Surrogate-model predictions

| Crystal | Functional | Remark | Work of separation W_sep [J/m^2] |
|---|---|---|---|
| Pnma GdGaO3(100) on Cmc21 Zn2PN3(100) | ML-r²SCAN+rVV10 | - | 1.22 |
| Ir2Si(001) on Ru2Si(001) | ML-r²SCAN+rVV10 | - | 5.48 |
| BaSrTi2O6(100) [perovskite (110)] on CaZrO3(100) | ML-r²SCAN+rVV10 | - | 2.75 |
| Ti(0001) on Hf3AlN(021) | ML-r²SCAN+rVV10 | - | 4.21 |
| Ni3P(110) on TmIn3(100) | ML-r²SCAN+rVV10 | - | 2.46 |
| P63/mmc ZrNi3(10-10) on P-62m TaN(10-10) | ML-r²SCAN+rVV10 | - | 4.81 |
| MgPd(100) on Ti3AlC2(0001) | ML-r²SCAN+rVV10 | - | 4.08 |
| BaMg2P2(10-11) on CaSe(100) | ML-r²SCAN+rVV10 | - | 0.79 |
| Zn(0001) on WO3(−101) (monoclinic tungsten trioxide structure) | ML-r²SCAN+rVV10 | this method failed a lab check: a work of adhesion's change between two substrates | 0.68 |
| ZrTe(10-10) on Zn3P2(100) | ML-r²SCAN+rVV10 | this method failed a lab check: work of separation | 0.58 |
| MnGa(001) on YGa2(11-20) | ML-r²SCAN+rVV10 | - | 2.9 |
| TiO(20-1) on ZrSi(111) | ML-r²SCAN+rVV10 | - | 2.08 |
| cubic ZnS(110) on AlNbO4(20-1) | ML-r²SCAN+rVV10 | - | 0.39 |
| AlB2-type YSi2(11-20) on KDyS2(0001) | ML-r²SCAN+rVV10 | this method failed a lab check: work of separation | 0.36 |
| Pb(001) bonded to scheelite-structured PbWO4(001) | ML-r²SCAN+rVV10 | this method failed a lab check: a work of adhesion's change between two substrates | 0.42 |
| TlBiTe2(0001) on rhombohedral Al2O3(0001) | ML-r²SCAN+rVV10 | - | 0.68 |
| Hf2Si(101) on WSi2(101) | ML-r²SCAN+rVV10 | - | 3.87 |
| Ta2C(10-10) on tetragonal ZrO2(001) | ML-r²SCAN+rVV10 | this method failed a lab check: work of separation | 2.53 |
| Au(001) bonded to rock salt-structured NbC(110) | ML-r²SCAN+rVV10 | this method has passed no lab check, and failed one on pairs that react | 2.86 |
| TiN(100) on KF(100) | ML-r²SCAN+rVV10 | this method failed a lab check: work of separation | 0.34 |
| LaH2(110) on CuInO2(11-20) | ML-r²SCAN+rVV10 | this method failed a lab check: work of separation | 2.48 |
| YSb(100) on DyNiSb(100) | ML-r²SCAN+rVV10 | this method failed a lab check: work of separation | 1.87 |
| Zr5Ge3(10-10) on Mo2GaC(0001) | ML-r²SCAN+rVV10 | - | 4.64 |
| NdCd(111) on HoHg(111) | ML-r²SCAN+rVV10 | - | 2.77 |
| ZrC(100) on Ta3N5(110) | ML-r²SCAN+rVV10 | this method failed a lab check: work of separation | 1.63 |
| Cmcm ScSi(001) on Pmmn Ag3Sn(001) | ML-r²SCAN+rVV10 | - | 1.61 |
| LiPd(10-10) on ScPt3(100) | ML-r²SCAN+rVV10 | - | 3.42 |
| Fm-3m TiC(100) on P4/nmm CaHBr(001) | ML-r²SCAN+rVV10 | this method failed a lab check: work of separation | 0.24 |
| AlAs(100) on BaB2Se6(001) | ML-r²SCAN+rVV10 | - | 0.48 |
| Mo3Si(110) on Na(100) | ML-r²SCAN+rVV10 | - | 1.59 |
| K(110) on KCl(110) (rock salt structure) | ML-r²SCAN+rVV10 | this method failed a lab check: a work of adhesion's change between two substrates | 0.32 |
| Bi12GeO20(100) on Sr3BiN(100) | ML-r²SCAN+rVV10 | - | 1.44 |